Estimates for ideal, clean interfaces

At the estimated r²SCAN+rVV10 level, zinc hexafluorostannate (01-12) deposited on orthorhombic bismuth vanadate (010) shows an ideal work of separation of 0.74 J/m2. At the estimated r²SCAN+rVV10 level, Ba2Nb5O9 (001) deposited on molybdenum (110) shows an ideal work of separation of 2.06 J/m2. According to estimated r²SCAN+rVV10, vanadium (110) deposited on lithium peroxide (0001) (remark: this method failed a lab check: work of separation) has an ideal work of separation of 0.95 J/m2. According to estimated r²SCAN+rVV10, I4/mmm ZrAl3(001) on I41md NbAs(001) has an ideal work of separation of 3.93 J/m2. At the estimated r²SCAN+rVV10 level, dicobalt silicide (001) deposited on disilicon dinitride oxide (110) (remark: this method failed a lab check: work of separation) shows an ideal work of separation of 1.99 J/m2. At the estimated r²SCAN+rVV10 level, LuRh2 (100) deposited on hexagonal molybdenum ditelluride (0001) (remark: this method failed a lab check: work of separation) shows an ideal work of separation of 1.33 J/m2. According to estimated r²SCAN+rVV10, PtAl (111) deposited on RbTmS2 (0001) (remark: this method failed a lab check: work of separation) has an ideal work of separation of 0.48 J/m2. At the estimated r²SCAN+rVV10 level, I4/mmm Hf3Te2(001) on Fm-3m BaF2(111) (remark: this method failed a lab check: work of separation) shows an ideal work of separation of 0.29 J/m2. According to estimated r²SCAN+rVV10, titanium trisulfide (001) deposited on lead fluoride (110) has an ideal work of separation of 0.29 J/m2. At the estimated r²SCAN+rVV10 level, strontium pyrotantalate (010) deposited on bismuth oxychloride (001) shows an ideal work of separation of 0.38 J/m2. At the estimated r²SCAN+rVV10 level, ZrIr3 (100) deposited on zirconium monosulfide (001) shows an ideal work of separation of 2.76 J/m2. At the estimated r²SCAN+rVV10 level, nickel disilicide (111) deposited on AlTi4N3 (0001) shows an ideal work of separation of 4.11 J/m2.